## YbOF in P4/nmm, (101) surface
ML-r2SCAN meta-GGA results
predicted E_gap at the surface: 0.63 eV

## (100)-oriented Al1 Ba2 Te5 Y1 surface in Cmc21, No. 36
ML-r²SCAN+rVV10 results
predicted E_gap at the surface: 1.14 eV

## (10-13)-oriented ordered Cs0.5Rb0.5Te0.5Se0.5 surface in P3m1, No. 156
ML-r²SCAN+rVV10 results
predicted E_gap at the surface: 0.92 eV

## (110)-oriented Ge1 O4 Sn2 surface in Pbam, No. 55
ML-r²SCAN+rVV10 results
predicted E_gap at the surface: 1.45 eV

## (210)-oriented Ge1 O4 Sr2 surface in Pnma, No. 62
ML-r2SCAN meta-GGA results
predicted E_gap at the surface: 3.44 eV

## (001)-oriented In1 P1 S4 surface in P-42c, No. 112
ML-r²SCAN+rVV10 results
predicted E_gap at the surface: 2.50 eV

## C2H11N2O4P in P21/c, (001) surface
ML-r2SCAN meta-GGA results
predicted E_gap at the surface: 5.25 eV

## (116)-oriented Ba3 Fe2 O6 surface in I4/mmm, No. 139
ML-r²SCAN+U results
predicted E_gap at the surface: 1.95 eV

## (110)-oriented Ca3 P4 surface in Fdd2, No. 43
ML-r²SCAN+rVV10 results
predicted E_gap at the surface: 0.60 eV

## (1-12)-oriented C13H13BrO3S surface in P-1, No. 2
ML-r2SCAN meta-GGA results
predicted E_gap at the surface: 3.32 eV

## (201)-oriented ordered K0.5Li0.5Br surface in Cmmm, No. 65
ML-r²SCAN+rVV10 results
predicted E_gap at the surface: 4.98 eV

## (001)-oriented Ca1 O3 Ti1 surface in P21/c, No. 14
ML-r2SCAN meta-GGA results
predicted E_gap at the surface: 3.87 eV

## (101)-oriented Ga1 S1 surface in P2/m, No. 10
ML-r2SCAN meta-GGA results
predicted E_gap at the surface: 2.18 eV

## MgHgSe2 in R3m, (02-21) surface
ML-r²SCAN+rVV10 results
predicted E_gap at the surface: 0.53 eV

## BaSrMnAs2 in Pca21, (110) surface
ML-r²SCAN+rVV10 results
predicted E_gap at the surface: 0.75 eV

## (1110)-oriented Mg5 O4 Te1 surface in I-4m2, No. 119
ML-r²SCAN+rVV10 results
predicted E_gap at the surface: 0.95 eV

## (10-12)-oriented Al2Bi2Te2H14C17O16 surface in P-31c, No. 163
ML-r2SCAN meta-GGA results
predicted E_gap at the surface: 1.95 eV

## (110)-oriented Al1 O4 V1 surface in Cmcm, No. 63
ML-r2SCAN meta-GGA results
predicted E_gap at the surface: 2.79 eV

## (110)-oriented As3 Ca7 P7 Si4 surface in I212121, No. 24
ML-r2SCAN meta-GGA results
predicted E_gap at the surface: 0.89 eV

## Ca2OsO4 in Pbca, (001) surface
ML-r2SCAN meta-GGA results
predicted E_gap at the surface: 0.58 eV

## (10-14)-oriented Fe1 O8 S2 Sr1 surface in R-3, No. 148
ML-r²SCAN+U results
predicted E_gap at the surface: 3.24 eV

## BaV3O7 in Pmmn, (111) surface
ML-r²SCAN+U results
predicted E_gap at the surface: 1.41 eV

## (001)-oriented ordered SrCaZn0.5Cd0.5B2O6 surface in P-1, No. 2
ML-r2SCAN meta-GGA results
predicted E_gap at the surface: 3.80 eV

## (001)-oriented F1 S1 Y1 surface in P4/nmm, No. 129
ML-r2SCAN meta-GGA results
predicted E_gap at the surface: 1.75 eV

## Pb3MoO6 in C2/c, (100) surface
ML-r²SCAN+rVV10 results
predicted E_gap at the surface: 2.64 eV

## (0001)-oriented Ba1 Bi2 O6 surface in P-31m, No. 162
ML-r2SCAN meta-GGA results
predicted E_gap at the surface: 1.78 eV

## AgLiTiTe3 in C2/m, (20-1) surface
ML-r²SCAN+rVV10 results
predicted E_gap at the surface: 0.18 eV

## (001)-oriented La3 N7 Si1 Sn1 Zn2 surface in P21, No. 4
ML-r2SCAN meta-GGA results
predicted E_gap at the surface: 1.71 eV

## (10-10)-oriented Al1 Nd1 O3 surface in P63/mmc, No. 194
ML-r2SCAN meta-GGA results
remark: 4f levels left out
predicted E_gap at the surface: 3.64 eV

## (10-3)-oriented I4 In1 Li1 surface in P21/c, No. 14
ML-r²SCAN+rVV10 results
predicted E_gap at the surface: 2.54 eV

## (22-1)-oriented Ag1 Al1 S1 Se1 surface in Cc, No. 9
ML-r²SCAN+rVV10 results
predicted E_gap at the surface: 1.85 eV

## (01-12)-oriented Na1 O6 Os1 Sr3 surface in R-3c, No. 167
ML-r2SCAN meta-GGA results
predicted E_gap at the surface: 1.16 eV